Output of a DFT surrogate.

1. KHf2V3O12 [R-3c]: ML-r2SCAN CBM effective mass 2.6 m₀
2. Ca4BrN2F [R-3m]: ML-r2SCAN E_form -2.0 eV/atom
3. trigonal Y₉Bi₃Sb₄Te₁₂ [P31m]: ML-r2SCAN+rVV10 G 22 GPa
4. monoclinic La₁₂Sb₃PO₂₈ [C2/m], neutral vacant lanthanum site, La-rich: ML-r2SCAN energy of formation 12.7 eV
5. P-3m1 Ta2C(10-10) on Cmc21 Zn2PN3(100): ML-r2SCAN+rVV10 (remark: this method failed a lab check) work of separation per unit area 3.3 J/m2
6. a-B–Si–O–N (29.2 at.% B, 13.7 at.% Si, 28.5 at.% O and 28.5 at.% N): ML-r2SCAN (remark: a learned potential made the glass) static dielectric constant 4.8
7. (21-31) rhombohedral CoAuS₂ surface [R-3m]: ML-r2SCAN IP 5.4 eV
8. Nb₂AlC(0001)/tetragonal GeO₂(100) stack: ML-r2SCAN+rVV10 with HSE06 band edges (remark: this method failed a lab check) n-SBH -0.1 eV
9. triclinic NaSCN·2H₂O [P-1]: ML-r2SCAN, quasi-harmonic to first order α_V/3 at 300 K (r2SCAN) 28 ppm/°C
10. hexagonal Ca₃CuAsSe₂ [P6₃/mmc]: ML-r2SCAN+rVV10 K_0 61 GPa
11. monoclinic CaSO₄ [P2₁/c]: ML-r2SCAN effective mass of holes 7 m₀
12. AlP/Al₀.₃₇₅Ga₀.₆₂₅As₀.₇₅P₀.₂₅ heterostructure on a (001) In₀.₂₅Ga₀.₇₅As substrate: ML-HSE06 + spin-orbit coupling (remark: this method failed a lab check) CBM of Al₀.₃₇₅Ga₀.₆₂₅As₀.₇₅P₀.₂₅ relative to AlP 0.5 eV
13. bilayer ScAlSb2S6: ML-r2SCAN+rVV10 (remark: this method failed a lab check) separation energy per unit area 0.30 J/m2
14. amorphous B39Al39P22 oxide: ML-r2SCAN+rVV10 (remark: a learned potential made the glass) density (d) 2.3 g/cc
15. Sn16Te7Se7S2 [P-1]: ML-r2SCAN+rVV10 (remark: without LO-TO splitting) maximum zone-center phonon frequency (no LO-TO splitting) 198 cm⁻¹
16. Pd6AlSb [P4/mmm]: ML-r2SCAN Drude plasma energy ħΩ_p 2.6 eV
17. Ru(10-10)/InGaN₂(010) [wurtzite (10-10)] stack: ML-r2SCAN+rVV10 with HSE06 band edges (remark: this method failed a lab check) n-SBH 0.0 eV
18. Sc3WN5 [P1], N on Sc's site, in the growth that favours it most: ML-r2SCAN with HSE06 band edges (remark: further charges may be stable) formation energy with the Fermi level at midgap 5.5 eV
19. FeTaMoC metallic glass (atomic ratio Fe:Ta:Mo:C = 76:10:10:4): ML-r2SCAN (remark: a learned potential made the glass) E_form 0.2 eV/atom
20. monoclinic Ca₃Ti₂O₆ [C2/m]: ML-r2SCAN+U CBM effective mass 1.5 m₀
21. Mo3La on amorphous Al2O3: ML-r2SCAN (remark: a learned potential made the glass; this method failed a lab check) effective metal work function 3.4 eV
22. triclinic Ti₁₅Al₈In₁₂Fe₂Au₃ [P1]: ML-r2SCAN E_form -0.3 eV/atom
23. MgRh/Ga₂AsSb(001): ML-r2SCAN with HSE06 band edges (remark: this method failed a lab check) n-SBH 0.1 eV
24. KTaO₃/SrHfO₃ heterostructure on a (001) Sr₀.₅Pb₀.₅SnO₃ substrate: an ML model of a dielectric-dependent hybrid + spin-orbit coupling (remark: this method failed a lab check) VBM of KTaO₃ relative to SrHfO₃ 0.4 eV